Surrogate-model predictions

α-Al₂O₃, zinc–chlorine defect pair (Zn_Al–Clᵢ) by ML-hybrid DFT (HSE06) => pairing energy for EF at midgap (energy cost of separating the pair) 0.43 eV
wurtzite GaN (space group P6₃mc), carbon–zirconium defect pair (C_N–Zr_Ga) by ML-estimated hybrid DFT (HSE06) => pairing energy for C_N[1-] + Zr_Ga[1+] → (C_N–Zr_Ga)[0] (energy cost of separating the pair) 0.5 eV
zinc-blende GaAs (space group F-43m), copper–carbon defect pair (Cu_Ga–Cᵢ) by ML-hybrid DFT (HSE06) => pairing energy for neutral pair from neutral constituents (energy cost of separating the pair) 1.54 eV
monoclinic HfO₂, nitrogen–nickel defect pair (N_O–Ni_Hf) by ML-hybrid DFT (HSE06) => pairing energy for N_O[4+] + Ni_Hf[1+] → (N_O–Ni_Hf)[5+] (energy cost of separating the pair) 1.84 eV
3C-SiC, rhenium–sulfur defect pair (Re_C–S_C) by ML-predicted hybrid DFT (HSE06) => pairing energy for Re_C[2+] + S_C[2+] → (Re_C–S_C)[4+] (energy cost of separating the pair) -1.59 eV
diamond-cubic Ge, vacancy–nitrogen defect pair (V_Ge–Nᵢ) by ML-estimated hybrid DFT (HSE06) => pairing energy for V_Ge[1-] + Nᵢ[0] → (V_Ge–Nᵢ)[1-] (energy cost of separating the pair) 2.28 eV
ceria (CeO2) (space group Fm-3m), As on O's site next to interstitial Li by estimated hybrid DFT (HSE06) => pairing energy for As_O[5+] + Liᵢ[1+] → (As_O–Liᵢ)[6+] (energy cost of separating the pair) -0.24 eV
zinc-blende InP (space group F-43m), C on P's site next to interstitial K by ML-estimated hybrid DFT (HSE06) => pairing energy for C_P[1-] + Kᵢ[1+] → (C_P–Kᵢ)[0] (energy cost of separating the pair) 0.41 eV
low quartz (SiO₂), niobium–vacancy defect pair (Nb_Si–V_Si) by surrogate hybrid DFT (HSE06) => pairing energy for EF at the CBM (energy cost of separating the pair) 0.17 eV
diamond cubic Si (space group Fd-3m), calcium–nitrogen defect pair (Ca_Si–Nᵢ) by ML-hybrid DFT (HSE06) => pairing energy for EF at the VBM (energy cost of separating the pair) 1.45 eV
monoclinic ZrO2 (space group P21/c), N on O's site next to interstitial Cu by ML-estimated hybrid DFT (HSE06) => pairing energy for N_O[1-] + Cuᵢ[1+] → (N_O–Cuᵢ)[0] (energy cost of separating the pair) 0.72 eV
2H-WS2 (space group P63/mmc), interstitial Cr next to interstitial H by ML-predicted hybrid DFT (HSE06) => pairing energy for Crᵢ[1+] + Hᵢ[1-] → (Crᵢ–Hᵢ)[0] (energy cost of separating the pair) 1.49 eV
tetragonal GeO₂, chlorine–hafnium defect pair (Cl_O–Hf_Ge) by ML-estimated hybrid DFT (HSE06) => pairing energy for neutral pair from neutral constituents (energy cost of separating the pair) -0.08 eV
wurtzite ZnO (space group P6₃mc), tin–chlorine defect pair (Sn_Zn–Clᵢ) by ML-estimated hybrid DFT (HSE06) => pairing energy for neutral pair from neutral constituents (energy cost of separating the pair) 0.06 eV
w-AlN, yttrium–beryllium defect pair (Y_Al–Beᵢ) by estimated hybrid DFT (HSE06) => pairing energy for EF at the CBM (energy cost of separating the pair) 0.46 eV
zinc-blende BN, chromium–hydrogen defect pair (Crᵢ–Hᵢ) by estimated hybrid DFT (HSE06) => pairing energy for Crᵢ[1+] + Hᵢ[0] → (Crᵢ–Hᵢ)[1+] (energy cost of separating the pair) 2.33 eV